{"formula": "tungsten monoboride/AlGaN2(10-10) metal-semiconductor junction", "xc": "ML-r2SCAN with HSE06 band edges", "remark": "this method failed a lab check", "electron barrier [eV]": 1.75}
{"formula": "CoZnSn2As4", "sg": "I-4", "case": "vacancy on the As sublattice", "xc": "ML-HSE", "remark": "further charges may be stable", "transition level above valence band (+1/0) [eV]": 0.23}
{"formula": "ZrAg9", "sg": "C2/m", "case": "(20-1) surface", "xc": "an ML model of the study of adsorption in HSE06+D4 (starting from r2SCAN's structures)", "adsorption energy of CO by HSE06+D4 [eV]": -1.41}
{"formula": "In0.0625Al0.8125Ga0.125N/In0.125Al0.75Ga0.125N heterostructure, coherently strained to (0001)-oriented ZnO", "xc": "ML-HSE06 + spin-orbit coupling", "remark": "this method failed a lab check", "electron barrier from the first layer into the second [eV]": -0.27}